Output of a DFT surrogate

Formula, Symmetry, Case, Functional, Remark, Result
Cs2Cd(SeO3)2, Pmma, -, ML-rev-vdW-DF2, -, estimated Eg 3.58 eV
BaCu24O29, Pmm2, -, ML-DFT-r2SCAN, -, bulk modulus B0 125 GPa
a-Ag3Ge17S14Se66, -, -, ML-r2SCAN+rVV10, a learned potential made the glass, formation energy per atom -0.06 eV atom⁻¹
germanium diselenide, I-42d, Br_Se, ML-DFT-HSE06, further charges may be stable, (+1/0) thermodynamic transition level above the valence band edge 1.40 eV
Pd(111) on TiSi2(010) (C49 structure), -, -, ML-r2SCAN+rVV10, this method failed a lab check, work of separation 4.34 J/m^2
Ga2SiF6, Fm-3m, -, "ML-HSE06 with spin-orbit coupling where it matters, averaged at 300 K, over all directions", -, direction-averaged hole mass from HSE06 2.34 m0
BiCo4O8, C2/m, (010) surface, ML-r2SCAN+U, -, ionization potential 5.74 eV
tetragonal BaAu2O4 (100)/orthorhombic K2S3 (010) heterojunction, -, -, ML-r2SCAN+rVV10 with HSE06 band edges, -, valence band offset of BaAu2O4 with respect to K2S3 -0.62 eV
amorphous Na79Lu21 oxide, -, -, ML-DFT-r2SCAN, a learned potential made the glass, static relative permittivity 10.3
Al3Os on amorphous Al2O3 with 4.5 O/nm² between them, -, -, ML-DFT-r2SCAN, a learned potential made the glass; this method failed a lab check, "Φm,eff 3.80 eV"
KNa4FeO4, Pbca, -, ML-DFT-PBEsol, -, electronic dielectric constant 3.48
RbSr2I5, Immm, -, ML-r2SCAN+rVV10, -, estimated Eg 3.74 eV
Cr6Cu11B4O35, P-1, "V_Cr (q = 0), Cr-rich regime", ML-DFT-r2SCAN, -, energy of formation 9.43 eV
VB2/CdTe (001) metal-semiconductor junction, -, -, ML-r2SCAN with HSE06 band edges, this method failed a lab check, n-SBH 0.30 eV
"a-AlTeYOxNy (Al:Te:Y = 58:37:5, O:N = 80:20)", -, -, an ML model of a learned potential, -, mass density (ρ) 4.07 g/cm^3
CrRu4Ga3, I4/mmm, -, ML-DFT-r2SCAN, -, estimated Eg 0.00 eV
Mg8Zr2Nb3V3N16, Cmme, -, ML-DFT-HSE06, -, estimated Eg 0.33 eV
TiMo2C2, Cmcm, (010) face, ML-DFT-r2SCAN, -, WF 4.11 eV
Ca2In9Sn, P4/mmm, -, ML-DFT-r2SCAN, -, bulk modulus B0 42.2 GPa
Mn2Pd3In, Cmmm, "V_Pd (q = 0), Pd-rich regime", ML-DFT-r2SCAN, -, energy of formation 1.75 eV
orthorhombic Ca2SnO4 (101)/orthorhombic Sr2In2O5 (100) interface, -, -, ML-r2SCAN+rVV10, this method failed a lab check, work of separation 2.00 J/m^2
Nb2InN, P6_3/mmc, -, "ML-r2SCAN, quasi-harmonic to first order", -, average linear CTE at 300 K (r2SCAN) 7.8 ppm/K
Li10Mn9S3N5, C2/m, -, ML-DFT-r2SCAN, without LO-TO splitting, top zone-centre optical mode 730 cm-1
a-Ga9S62Sb18Te11, -, -, ML-r2SCAN+D3, a learned potential made the glass, estimated electronic band gap ignoring tail states 1.23 eV
Sc15VReRu8Pt7, P-6m2, (11-23) face, ML-DFT-r2SCAN, -, surface energy 2.03 J/m^2
TlAgCd6O8, Fm-3m, -, ML-DFT-r2SCAN, -, E_form -1.05 eV atom⁻¹
Ta2NiAs, Amm2, -, ML-DFT-r2SCAN, -, ωp 3.65 eV
Hf solute in Ag at 400 K, -, -, ML-DFT-r2SCAN, -, Gibbs energy of GB segregation -0.13 eV
Zr6C2N, P4_2/mnm, -, "ML-r2SCAN, quasi-harmonic to first order", -, average linear CTE at 300 K (r2SCAN) 5.4 ppm/K
Ru (10-10)/WSi2N4 monolayer junction, -, -, ML-r2SCAN+rVV10, -, work of adhesion W_adh for rigid separation 0.61 J/m^2
"(Eu,Ga)Ox-inserted amorphous SiO2/HfO2 (inserted cations: 50% Eu, 50% Ga)", -, -, ML-DFT-r2SCAN, a learned potential made the glass; this method failed a lab check; the HfO2 is largely crystalline, threshold voltage shift -0.220 V
Mg2Ge2As3P, C2, "neutral As vacancy, As-rich", ML-DFT-r2SCAN, -, energy of formation 2.49 eV